MoTe₂ monolayer supported on Zn(0001) was studied in ML-r²SCAN+rVV10 with HSE06 band edges (remark: this method failed a lab check), where its electron barrier equals 0.49 eV.